Estimates for ideal, clean interfaces

According to surrogate r²SCAN+rVV10, the tetragonal YSi2(103)/anti-ThCr2Si2-type La2BiO2(103) interface has a work of separation of 1.44 J m⁻². At the surrogate r²SCAN+rVV10 level, R-3c TeO3(01-12) on P212121 ZnO2H2(001) shows a work of separation of 2.65 J m⁻². At the surrogate r²SCAN+rVV10 level, the monoclinic TaAs2(10-1)/hexagonal FeSn(10-10) interface shows a work of separation of 1.7 J m⁻². At the surrogate r²SCAN+rVV10 level, Ag(001) deposited on SnO2(100) (remark: this method failed a lab check: a work of adhesion's change between two substrates) shows a work of separation of 0.99 J m⁻². According to surrogate r²SCAN+rVV10, Fm-3m MgO(100) on Pnma LaLuO3(100) has a work of separation of 0.86 J m⁻². At the surrogate r²SCAN+rVV10 level, the orthorhombic Ni3B(010)/orthorhombic ZnGeN2(100) interface (remark: this method failed a lab check: work of separation) shows a work of separation of 2.85 J m⁻². According to surrogate r²SCAN+rVV10, the orthorhombic ZrPtGe(100)/tetragonal BiOI(001) interface (remark: this method failed a lab check: work of separation) has a work of separation of 1.16 J m⁻². According to surrogate r²SCAN+rVV10, the Cu3Au-type HfIr3(100)/cubic ZnSe(100) interface (remark: this method failed a lab check: work of separation) has a work of separation of 2.94 J m⁻². According to surrogate r²SCAN+rVV10, the trigonal Ta2C(01-11)/face-centered cubic Au(100) interface has a work of separation of 3.3 J m⁻². At the surrogate r²SCAN+rVV10 level, R-3m NaRhO2(0001) on Immm Na2PtO2(011) shows a work of separation of 1.52 J m⁻². At the surrogate r²SCAN+rVV10 level, the monoclinic TiS3(001)/cubic VFeSb(110) interface shows a work of separation of 2.09 J m⁻². According to surrogate r²SCAN+rVV10, the hexagonal Ta3AlC2(0001)/cubic K2Pt(110) interface (remark: this method failed a lab check: work of separation) has a work of separation of 2.04 J m⁻². At the surrogate r²SCAN+rVV10 level, K(110) deposited on YF3(010) (remark: this method failed a lab check: a work of adhesion's change between two substrates) shows a work of separation of 0.4 J m⁻². At the surrogate r²SCAN+rVV10 level, I4/mmm OsAl2(001) on P63/mmc BaAgP(10-10) shows a work of separation of 1.41 J m⁻². According to surrogate r²SCAN+rVV10, C2/m Gd3BiO3(001) on R-3m CdCl2(0001) has a work of separation of 0.48 J m⁻². At the surrogate r²SCAN+rVV10 level, the hexagonal YB2(11-20)/tetragonal Pb2ZrTiO6(110) [perovskite (100)] interface (remark: this method failed a lab check: work of separation) shows a work of separation of 1.92 J m⁻².